Machine-learning estimates, not calculations

Crystal; Symmetry; System; Theory; Result
α-Al2O3; -; Al_O substitution paired with a Cu_i interstitial; ML-HSE06; defect-pair binding energy for Al_O(-1) + Cu_i(+1) → Al_O–Cu_i(0) 1.7 eV
cubic BN; -; Mn at an interstitial site next to Si occupying one B site; surrogate HSE06; stabilization energy of the pair in Si_B(+1) + Mn_i(+2) → Si_B–Mn_i(+3) -1.4 eV
wurtzite GaN; -; Ge occupying one Ga site directly beside one Ca atom in place of a host Ga atom; estimated HSE06; energy lowering upon pairing, Ca_Ga(-1) + Ge_Ga(+1) → Ca_Ga–Ge_Ga(0) 0.56 eV
monoclinic HfO2; P21/c; Fe_Hf-Sc_Hf complex; surrogate HSE06; charge-conserving binding energy for Fe_Hf(0) + Sc_Hf(-1) → Fe_Hf–Sc_Hf(-1) 0.14 eV
zinc-blende InP; -; F on P's site next to N on P's site; estimated HSE06; pair binding energy for a Fermi level at the conduction band's bottom 0.4 eV
wurtzite AlN; P63mc; 1NN complex of P occupying one Al site with substitutional C on the N site; ML-estimated HSE06; binding energy, neutral complex from neutral partners 3.68 eV
diamond-cubic Ge; Fd-3m; Be_Ge-F_i pair; ML-HSE06; binding energy (positive if they attract) (Be_Ge(-2) + F_i(+1) → Be_Ge–F_i(-1)) 1.25 eV
4H-SiC; -; Mg_Si-Li_i pair; ML-predicted HSE06; binding energy, neutral complex from neutral partners 3.62 eV
β-Ga2O3; -; single O vacancy as a nearest neighbour of Mo on the Ga sublattice; ML-predicted HSE06; binding energy (positive if they attract) (Mo_Ga(+3) + v_O(+2) → Mo_Ga–v_O(+5)) -1.85 eV
diamond cubic Si; -; Sb_Si substitution paired with interstitial potassium; ML-HSE06; reaction energy gain for Sb_Si(+1) + K_i(+1) + 2 e⁻ → Sb_Si–K_i(0) -0.12 eV
crystalline InGaZnO4, with Ga and Zn ordered in rows; -; single Ta atom replacing Zn in the first coordination shell of an interstitial H atom; ML-estimated HSE06; binding energy of the +2 complex -0.16 eV
baddeleyite (ZrO2); -; Nb_Zr-C_i pair; estimated HSE06; fixed-charge binding energy for Nb_Zr(+1) + C_i(0) → Nb_Zr–C_i(+1) 0.62 eV
β-Si3N4; -; Li_Si-H_i complex; ML-predicted HSE06; binding energy associated with Li_Si(-1) + H_i(+1) → Li_Si–H_i(0) 1.97 eV
SiGe, ordered as zinc blende (the real alloy is random); -; extra, interstitial nickel atom beside scandium replacing a silicon atom; estimated HSE06; binding energy (positive if they attract) (Sc_Si(-1) + Ni_i(+1) → Sc_Si–Ni_i(0)) 0.55 eV
α-quartz SiO2; -; B on Si's site next to Si on O's site; surrogate HSE06; neutral binding energy 3.78 eV
sinoite (Si2N2O); -; interstitial Be next to interstitial Cl; surrogate HSE06; binding energy (positive if they attract) (Be_i(+2) + Cl_i(+1) → Be_i–Cl_i(+3)) -0.94 eV
Hf0.5Zr0.5O2 in hafnia's polar orthorhombic form, with Hf and Zr in alternate (001) planes; -; complex of Ga on the Hf site and a H atom at an interstitial site; ML-estimated HSE06; energy gain upon Ga_Hf(-1) + H_i(+1) → Ga_Hf–H_i(0) 0.61 eV
wurtzite ZnO; -; first-neighbour pair formed by the Na-on-Zn substitution and substitutional P on the O site; ML-predicted HSE06; association energy for Na_Zn(-1) + P_O(+1) → Na_Zn–P_O(0) 0.7 eV
MgO; Fm-3m; vacant Mg site immediately neighbouring In occupying one Mg site; ML-HSE06; association energy for In_Mg(+1) + v_Mg(+1) → In_Mg–v_Mg(+2) -0.09 eV
rutile SnO2; P42/mnm; interstitial Cu next to interstitial Na; estimated HSE06; reaction energy gain for Cu_i(+1) + Na_i(+1) → Cu_i–Na_i(+2) -0.11 eV
CaF2; Fm-3m; complex of Ti at a Ca site and Ti in place of one Ca atom; ML-HSE06; binding energy of the neutral pair 0.66 eV
zinc-blende GaAs; -; B_Ga-Na_Ga pair; surrogate HSE06; complex binding energy for total charge -1 0.36 eV
zinc-blende ZnSe; F-43m; Ba_Zn-Te_Se complex; ML-estimated HSE06; binding energy associated with Ba_Zn(0) + Te_Se(+2) → Ba_Zn–Te_Se(+2) 0.37 eV
hexagonal La2O3; P-3m1; Co_i interstitial beside substitutional Ge on the La sublattice; ML-estimated HSE06; binding energy evaluated at the conduction band's bottom 1.05 eV